ML estimates (not calculations):

At the ML-r2SCAN level, Lu15Co19Ni14 (space group No. 160) shows a shear modulus of 48.9 GPa.
According to ML-r2SCAN, ErHg2Cd (space group No. 225) has a ρ(300 K) of 13.0 micro-ohm cm.
According to ML-r2SCAN, a neutral Sc vacancy in CaSc4O7 (space group C2/c) (Sc-rich) has an E_f of 13.08 eV.
At the ML model of a dielectric-dependent hybrid + SOC level, the CaHfO3/SrSnO3 interface on SrTiO3(001) (remark: this method failed a lab check) shows a conduction band offset of SrSnO3 with respect to CaHfO3 of -2.47 eV.
At the ML-r2SCAN level, La3GaGe (space group No. 59) shows a plasma energy ħω_p of 1.96 eV.
At the ML-r2SCAN+rVV10 with HSE06 band edges level, the Ir (110)/MoSSe monolayer (S side down) contact (remark: this method failed a lab check) shows a ΦBn of 0.74 eV.
According to ML-r2SCAN with HSE06 band edges, Pt3Pb on ZnS(001) (remark: this method failed a lab check) has a ΦBn of 1.74 eV.
At the ML-r2SCAN level, amorphous Co52B48 (remark: a learned potential made the glass) shows a mass density (ρ) of 7.38 g/cm^3.